A fitted model's guesses:

1. melilite-type MgBa2Ge2O7, scandium substituting for oxygen, under the most favorable growth conditions for the defect: ML-r²SCAN with HSE06 band edges (remark: further charges may be stable) formation energy for EF in the middle of the band gap 3.43 eV
2. OsTe2 (Pnnm), O on Te's site, in the growth that favours it most: ML-r²SCAN with HSE06 band edges (remark: further charges may be stable) formation energy for EF in the middle of the band gap 3.59 eV